Machine-learning estimates, not calculations

When the nearest-neighbour pair of the C-on-Se substitution and Li substituting for Zn in zinc-blende ZnSe (F-43m) is calculated with surrogate HSE06 (remark: shallow levels aren't counted), the transition level above valence band (+1/-1) is 0.56 eV.

When a complex of substitutional carbon on the aluminum sublattice and an aluminum atom at an interstitial site in α-Al2O3 (R-3c) is calculated with surrogate HSE06 (remark: shallow levels aren't counted), the +2/0 ionization level above the VBM is 4.95 eV.